Formula  Symmetry  Theory  Lowest plasmon frequency [eV]
orthorhombic SrZn₂TiGe  Imm2, no. 44  ML-r²SCAN  13.3
monoclinic Ba₃Ag₂Sn₄  C2/m, no. 12  ML-r²SCAN  10.2